Estimates for ideal, clean interfaces

Task: estimate the surrogate r2SCAN+rVV10 result for I4/mmm Ba2SnO4(001) on Pn-3m SiC2N4(100).
Answer: work of separation per unit area 0.62 J m⁻²

Task: estimate the surrogate r2SCAN+rVV10 result for Cu3Au (111) deposited on S-terminated 211 MAX-type Ti2SC (0001) (remark: this method has passed no lab check, and failed one on pairs that react).
Answer: interface separation energy 1.51 J m⁻²

Task: estimate the surrogate r2SCAN+rVV10 result for cubic Ta (111) on top of tetragonal Th2N2Te (101) (remark: this method failed a lab check: work of separation).
Answer: work of separation per unit area 2.02 J m⁻²

Q: What does surrogate r2SCAN+rVV10 give for P63/mmc TaS2(0001) on P-3m1 ZrSe2(0001) (remark: this method failed a lab check: work of separation)?
A: The work of separation per unit area is 0.29 J m⁻².

Task: estimate the surrogate r2SCAN+rVV10 result for P63/mmc Zr3Al3C5(0001) on Pm-3m LuMg(111).
Answer: work of separation per unit area 2.43 J m⁻²

Q: What does surrogate r2SCAN+rVV10 give for orthorhombic FeAl3Si2 (001) on top of cubic YPo (100)?
A: The work of separation per unit area is 1.86 J m⁻².

Task: estimate the surrogate r2SCAN+rVV10 result for P63/mmc NiSb(10-10) on I4/mmm TiAl3(001).
Answer: work of separation per unit area 2.28 J m⁻²

Q: What does surrogate r2SCAN+rVV10 give for orthorhombic HfGe2 (010) on top of tetragonal TiAl3 (001)?
A: The work of separation per unit area is 4.05 J m⁻².

Task: estimate the surrogate r2SCAN+rVV10 result for R-3m NaRhO2(10-14) on Fmmm Cs2P3(001).
Answer: work of separation per unit area 0.28 J m⁻²

Task: estimate the surrogate r2SCAN+rVV10 result for cubic NdPt2 (110) on top of monoclinic Pd7Se2 (001).
Answer: work of separation per unit area 2.95 J m⁻²

Task: estimate the surrogate r2SCAN+rVV10 result for Ca(111) on CaWO4(112) (scheelite structure) (remark: this method failed a lab check: a work of adhesion's change between two substrates).
Answer: interface separation energy 1.21 J m⁻²

Q: What does surrogate r2SCAN+rVV10 give for cubic NaF (100) on top of cubic SrTiO3 (100)?
A: The work of separation per unit area is 0.72 J m⁻².

Q: What does surrogate r2SCAN+rVV10 give for cubic MgPd (110) on top of tetragonal Ni3P (100)?
A: The work of separation per unit area is 2.76 J m⁻².

Task: estimate the surrogate r2SCAN+rVV10 result for Pm-3m ZrRu(110) on I4/mmm ZrAl3(101).
Answer: work of separation per unit area 3.43 J m⁻²

Task: estimate the surrogate r2SCAN+rVV10 result for tetragonal MoSi2 (001) on top of hexagonal MoSe2 (0001) (remark: this method failed a lab check: work of separation).
Answer: work of separation per unit area 0.55 J m⁻²

Task: estimate the surrogate r2SCAN+rVV10 result for tetragonal Mo2B (101) on top of cubic NbO (100).
Answer: work of separation per unit area 4.3 J m⁻²

Task: estimate the surrogate r2SCAN+rVV10 result for Pm-3m ScAl3(100) on P63/mmc RhTe(10-10).
Answer: work of separation per unit area 1.93 J m⁻²

Q: What does surrogate r2SCAN+rVV10 give for F-43m ScPdSb(110) on I4/mmm Ca4Sb2O(001)?
A: The work of separation per unit area is 0.94 J m⁻².

Q: What does surrogate r2SCAN+rVV10 give for monoclinic NbSb2 (20-1) on top of trigonal La2O3 (01-11) (remark: this method failed a lab check: work of separation)?
A: The work of separation per unit area is 0.77 J m⁻².

Task: estimate the surrogate r2SCAN+rVV10 result for Ir (111) deposited on rock salt-type ZrC (001) (remark: this method has passed no lab check, and failed one on pairs that react).
Answer: interface separation energy 3.46 J m⁻²

Q: What does surrogate r2SCAN+rVV10 give for tetragonal Pd4S (110) on top of hexagonal LiO (11-20) (remark: this method failed a lab check: work of separation)?
A: The work of separation per unit area is 1.76 J m⁻².

Q: What does surrogate r2SCAN+rVV10 give for trigonal BaZnO2 (01-12) on top of orthorhombic Ba2In2O5 (100)?
A: The work of separation per unit area is 2.11 J m⁻².

Q: What does surrogate r2SCAN+rVV10 give for tetragonal Pd4S (100) on top of cubic YZn (110)?
A: The work of separation per unit area is 4.04 J m⁻².

Task: estimate the surrogate r2SCAN+rVV10 result for cubic GaSb (110) on top of rhombohedral KErS2 (10-14).
Answer: work of separation per unit area 0.41 J m⁻²

Task: estimate the surrogate r2SCAN+rVV10 result for cubic YSe (100) on top of orthorhombic CoB (210).
Answer: work of separation per unit area 2.68 J m⁻²

Q: What does surrogate r2SCAN+rVV10 give for C2/m NbAs2(20-1) on I4/mcm BaTe2(112) (remark: this method failed a lab check: work of separation)?
A: The work of separation per unit area is 1.04 J m⁻².

Task: estimate the surrogate r2SCAN+rVV10 result for hexagonal Hf3Al3C5 (0001) on top of orthorhombic Bi2MoO6 (100) (remark: this method failed a lab check: work of separation).
Answer: work of separation per unit area 2.55 J m⁻²

Task: estimate the surrogate r2SCAN+rVV10 result for cubic Ca (110) on top of hexagonal Hf5Ge3 (10-10).
Answer: work of separation per unit area 1.82 J m⁻²

Task: estimate the surrogate r2SCAN+rVV10 result for hexagonal Hf (10-11) on top of cubic Ag (100).
Answer: work of separation per unit area 2.91 J m⁻²

Task: estimate the surrogate r2SCAN+rVV10 result for cubic Co2MnSn (111) on top of tetragonal KrF2 (101) (remark: this method failed a lab check: work of separation).
Answer: work of separation per unit area 3.95 J m⁻²

Task: estimate the surrogate r2SCAN+rVV10 result for AgMg (110) deposited on scheelite-type HfGeO4 (001) (remark: this method failed a lab check: a work of adhesion's change between two substrates).
Answer: interface separation energy 1.52 J m⁻²

Task: estimate the surrogate r2SCAN+rVV10 result for tetragonal NbP (103) on top of rhombohedral LiCoO2 (10-14) (remark: this method failed a lab check: work of separation).
Answer: work of separation per unit area 1.39 J m⁻²